Surrogate-model predictions

| formula | symmetry | case | functional | remark | result |
|---|---|---|---|---|---|
| HfO2 | Pca21 | Ni_int(+3), polar orthorhombic | estimated r2SCAN | - | rate-limiting migration barrier 2.8 eV |
| In0.5Ga0.5As, with In and Ga in alternate (001) planes (the real alloy is mostly random) | - | Na_In-V_In pair | ML-predicted HSE06 | shallow levels aren't counted | position of the -1/-2 level above the VBM 0.46 eV |
| wurtzite GaN | - | As_N-F_i complex | ML-HSE06 | - | energy released by the reaction As_N(+1) + F_i(+1) + h⁺ → As_N–F_i(+3) 1.68 eV |
| wurtzite BeO | P63mc | complex of boron on the beryllium site and tellurium on the oxygen site | ML-predicted HSE06 | shallow levels aren't counted | energy of the -3/-4 transition above the valence band top 9.03 eV |
| wurtzite ZnO | - | Zn-site Sn with an adjacent Zn vacancy, q = -2 | ML-predicted r2SCAN | - | activation energy for migration 1.3 eV |
| α-Al2O3 | - | Ge_Al-In_Al pair | surrogate HSE06 | - | fixed-charge binding energy (q = +1) 0.06 eV |
| cubic BN | - | Zr on the B site beside Sb at a B site | surrogate HSE06 | shallow levels aren't counted | thermodynamic 0/-1 level above the valence band 4.81 eV |
| diamond cubic Si | Fd-3m | Na_i-Ni_i pair | ML-estimated HSE06 | - | binding energy (attraction positive) for Na_i(+1) + Ni_i(0) → Na_i–Ni_i(+1) 0.06 eV |
| Y3Al5O12 | Ia-3d | +2 state of S on O moving with a neighbouring V_O, garnet | ML-predicted r2SCAN | - | kinetic barrier to long-range diffusion 2.18 eV |
| α-quartz SiO2 | - | B on Si's site next to interstitial O | ML-HSE06 | - | energy released by the reaction B_Si(0) + O_i(+1) → B_Si–O_i(+1) 2.11 eV |
| silicon carbide | No. 186 | vanadium interstitial migration, 4H, charge state +2 | estimated r2SCAN | - | migration barrier 2.87 eV |
| ZnTe | F-43m | diffusing Fe interstitials, q = +1, zinc-blende | estimated r2SCAN | - | migration enthalpy 0.3 eV |
| Y2O3 | Ia-3 | diffusing Cl interstitials [-1], bixbyite | surrogate r2SCAN | - | energy barrier for diffusion (excluding formation) 1.64 eV |
| hexagonal La2O3 | P-3m1 | nearest-neighbor pair of a Mn_i interstitial and lutetium in place of one lanthanum atom | ML-HSE06 | shallow levels aren't counted | +5/+4 charge-state transition energy above the VBM 0.9 eV |
| diamond | - | Cl at a site normally held by C next to an interstitial Be atom | ML-HSE06 | shallow levels aren't counted | thermodynamic -1/-2 level above the valence band 5.25 eV |
| rhombohedral LaAlO3 | R-3c | substitutional Mo on the Al site with the Sr_La substitutional defect as its nearest neighbour | estimated HSE06 | - | neutral complex dissociation energy 4.03 eV |